# Predictions of a model fitted to DFT for real and hypothetical materials

With ML-r2SCAN+U, we obtain for a neutral O monovacancy in Sr4MnZrO8 in Cmmm (O-rich limit) a change of net moment of 0.12 μB. With ML-r²SCAN, we obtain for a neutral Cd monovacancy in CdSc2S4 in Fd-3m (Cd-rich limit) a change of net moment of 0.01 μB. Calculations on a neutral Ca monovacancy in Ca3YSi2O9 in P63/mmc (Ca-rich limit) with ML-r²SCAN yield a change of net moment of -0.51 μB. With ML-r²SCAN, we obtain for a neutral Te vacancy in ZrV2Te7 in Pa-3 (Te-rich) a change of net moment of 0.66 μB. With ML-r2SCAN+rVV10, we obtain for a neutral Cd monovacancy in ordered Zn0.25Cd0.75Se in P-43m (Cd-rich limit) a change of net moment of 0.00 μB. With ML-r²SCAN, we obtain for a neutral Hf monovacancy in Hf9AlN13 in P4/mcc (Hf-rich limit) a change of net moment of 0.41 μB. With ML-r²SCAN, we obtain for a neutral Cu monovacancy in CuGaCr4Se8 in F-43m (Cu-rich limit) a change of net moment of -0.82 μB. Calculations on a neutral Sc monovacancy in ScZn2 in I4/mmm (Sc-rich limit) with ML-r²SCAN yield a change of net moment of 0.00 μB. Calculations on a neutral Cr monovacancy in CuInCr4Te8 in F-43m (Cr-rich limit) with ML-r²SCAN yield a change of net moment of -4.89 μB. Calculations on a neutral W monovacancy in W2MgN in P63/mmc (W-rich limit) with ML-r²SCAN yield a change of net moment of 0.00 μB. With ML-r²SCAN, we obtain for a neutral Cr monovacancy in Cr2VGa in Fm-3m (Cr-rich limit) a change of net moment of 1.42 μB. Calculations on a neutral Fe monovacancy in NaFe2Ge2 in I4/mmm (Fe-rich limit) with ML-r²SCAN yield a change of net moment of 2.23 μB. With ML-r²SCAN, we obtain for a neutral La monovacancy in LaIrGa in Pnma (La-rich limit) a change of net moment of 0.00 μB. Calculations on a neutral Cr monovacancy in HfCr7N8 in Fm-3m (Cr-rich limit) with ML-r²SCAN yield a change of net moment of 2.82 μB. Calculations on a neutral Te monovacancy in Sc2TeS2 in R-3m (Te-rich limit) with ML-r2SCAN+rVV10 yield a change of net moment of 0.00 μB. With ML-r2SCAN+U, we obtain for a neutral O monovacancy in GdSb13I3O21 in R3 (O-rich limit) a change of net moment of -0.03 μB. Calculations on a neutral Na monovacancy in CaNa2O4 in I41/a (Na-rich limit) with ML-r²SCAN yield a change of net moment of 1.11 μB. With ML-r²SCAN, we obtain for a neutral Cd monovacancy in NASICON-type CdZr4(PO4)6 (Cd-rich limit) a change of net moment of 1.96 μB. Calculations on a neutral Mn monovacancy in Sc6MnFe2Hg3B12 in Cmm2 (Mn-rich limit) with ML-r²SCAN yield a change of net moment of 2.42 μB. With ML-r²SCAN, we obtain for a neutral Co monovacancy in CoMn7 in Fm-3m (Co-rich limit) a change of net moment of -0.86 μB. With ML-r²SCAN, we obtain for a neutral Si monovacancy in Ti7SiSb8 in Fm-3m (Si-rich limit) a change of net moment of 0.00 μB. Calculations on a neutral Zn vacancy in Y5Zn4 in P63/mcm (Zn-rich) with ML-r²SCAN yield a change of net moment of 0.00 μB. With ML-r2SCAN+rVV10, we obtain for a neutral Te monovacancy in AgHg2BTe4 in I-42m (Te-rich limit) a change of net moment of 0.00 μB. Calculations on a neutral Si vacancy in KEuSiS4 in P21 (Si-rich) with ML-r²SCAN yield a change of net moment of -0.14 μB. Calculations on a neutral Pd monovacancy in MgPd3B2 in P6422 (Pd-rich limit) with ML-r²SCAN yield a change of net moment of 0.00 μB. With ML-r²SCAN, we obtain for a neutral O monovacancy in triclinic silver dimolybdate (O-rich limit) a change of net moment of 0.00 μB. With ML-r²SCAN, we obtain for a neutral W vacancy in Sc3WGa3Ge2 in P-62m (W-rich) a change of net moment of 0.01 μB. Calculations on a neutral Si monovacancy in Co2SiIrAl4 in R-3m (Si-rich limit) with ML-r²SCAN yield a change of net moment of 0.01 μB. Calculations on a neutral Ga monovacancy in Sr4GaSbO8 in Cmmm (Ga-rich limit) with ML-r²SCAN yield a change of net moment of 1.18 μB. With ML-r2SCAN+U, we obtain for a neutral Ba monovacancy in tetragonal Ba2CoSi2O7 (Ba-rich limit) a change of net moment of 0.75 μB. With ML-r²SCAN, we obtain for a neutral Ga vacancy in Mn2CrGa in Fm-3m (Ga-rich) a change of net moment of -0.55 μB. With ML-r²SCAN, we obtain for a neutral Lu monovacancy in BiLuO3 in Pnma (Lu-rich limit) a change of net moment of 1.20 μB.